Surrogate-model predictions for real and hypothetical materials:

We ran ML-r2SCAN+rVV10 with HSE06 band edges on tin on the antimony site (Sn_Sb) in GaAlSb2 (I-42d, No. 122) (Δμ at the growth limit of lowest defect ΔHf) (remark: further charges may be stable) and found that its formation energy with Fermi level at valence band top (charge -1) is 1.03 eV.
When VCoAs (Pnma, No. 62) is calculated with ML-r²SCAN, the elastic constant (C13) is 95 GPa.
We ran ML-r2SCAN+rVV10 on cesium selenide (Cs2Se) (P-3m1, No. 164) and found that its density is 4.09 g/cm³.
We ran ML-r²SCAN on Th18Mn2Zn2CoSnIr6 (R3, No. 146) and found that its cohesive energy with spin-orbit coupling is 5.65 eV/atom.
When a neutral vacancy on the oxygen sublattice (V_O) in NaBaB5O9 (P21/c, No. 14) is calculated with ML-r²SCAN, the change of the net moment by a vacancy is 0.004 μB.
We ran ML-r²SCAN on Ra3SrCa2Se2O12 (P1, No. 1) (evaluated at temperature T = 300 K) and found that its lattice thermal conductivity (c) is 1.33 W/(m K).
We ran ML-r2SCAN+rVV10 on MoO2(100) (tugarinovite type) covered by Co(0001) (remark: this method failed a lab check) and found that its work of adhesion (at most twice the metal's surface energy) is 1.96 J/m².
We ran ML-r²SCAN on Au3Al (P4/mmm, No. 123) and found that its Young's modulus is 66 GPa.
We ran ML-r2SCAN+rVV10 on beryllium selenide (BeSe) (R3m, No. 160) (evaluated at temperature T = 300 K) and found that its median lifetime (heat carriers) is 54 ps.
When Sc3PdSn3 (C2/m, No. 12) is calculated with ML-r²SCAN, the interband ε2 (0.5 eV) is 55.
We ran ML-r²SCAN on amorphous Fe71Co23B6 (remark: a learned potential made the glass) and found that its mean coordination is 12.6.
When ScMg4Al2 (Cmmm, No. 65) is calculated with ML-r²SCAN, the lowest plasmon is 12.7 eV.
When C6H15ClP2Se (P-1, No. 2) is calculated with ML-r2SCAN+rVV10, the elastic constant (C33) is 22 GPa.
When C12H14N8S2 (C2/c, No. 15) is calculated with ML-r2SCAN+rVV10, the widest phonon gap is 1380 cm-1.
When Cs2PbCrF6 (Pmm2, No. 25) is calculated with ML-r2SCAN+U+rVV10 shifted to the HSE06 gap, the refractive index at long wavelengths is 1.64.
When protactinium pentoxide (Pa2O5) (Fdd2, No. 43) is calculated with ML-r²SCAN, the estimated least direct gap slope with log volume is -0.39 eV.